| formula | theory | remark | n-type SBH [eV] |
|---|---|---|---|
| HoS (100)/Ba₃P₁₄ (010) stack | ML-r2SCAN+rVV10 with HSE06 band edges | this method failed a lab check; 4f levels left out | 0.6 |